ML-r2SCAN gives a (102)-oriented surface of Al2Cr2LaC in P4/mmm a work function of 3.70 eV. ML-r2SCAN gives a (211)-oriented surface of NiLiAsO4 in Imma an ionization energy of 6.08 eV. ML-r2SCAN gives Y3CrAl3Sn2 in P-62m a shear modulus of 55 GPa. ML-r²SCAN+U predicts that V2Th2O9 in C2221 (remark: without LO-TO splitting) has a highest zone-center phonon of 944 cm⁻¹. ML-G0W0 with spin-orbit coupling gives In6Ga5Mg2Li11O24 in C2/m a predicted band gap of 5.17 eV. ML-r²SCAN+rVV10 predicts that Zr2Se(010)/t-ZrO2(100) (remark: this method failed a lab check) has a work of separation of 2.06 J/m². ML-r2SCAN predicts that MgNa2SiO4 in P21/c (absolute temperature 300 K) has an isotopically pure lattice thermal conductivity of 3.20 W/(m K). ML-r2SCAN gives a (111)-oriented surface of Ag2KAs in Fm-3m a surface energy of 0.37 J/m². ML-r2SCAN predicts that the (110) surface of Ca2PdAg in Fm-3m has a work function of 2.89 eV. ML-r²SCAN+rVV10 gives (Al2O3)0.274(TiO2)0.519(Nb2O5)0.207 glass (remark: a learned potential made the glass) a density of 3.96 g/cm³. ML-r²SCAN+rVV10 predicts that HfSe3(10-1)/Sr2Nb5O9(001) (remark: this method failed a lab check) has a work of separation of 1.27 J/m². ML-r2SCAN gives Nb2W2O11 in Imm2 an electronic permittivity by r2SCAN of 5.05. ML-r2SCAN gives ZrNb2O7 in P1 a static dielectric constant of 34.3. ML-r2SCAN gives CuZn15 in Pm-3m a mean linear thermal expansion at 300 K of 23.1 ppm/K. an ML model of a dielectric-dependent hybrid + spin-orbit coupling gives the BaTi0.25Hf0.75O3/SrSn0.75Hf0.25O3 heterojunction (substrate: SrTiO3(001)) (remark: this method failed a lab check) a hole barrier from the first layer into the second of 0.52 eV. ML-HSE06 + spin-orbit coupling gives the Ga0.6875In0.3125As/Ga0.125Al0.875As heterojunction (substrate: GaAs(110)) (remark: this method failed a lab check) a hole barrier from the first layer into the second of 0.66 eV.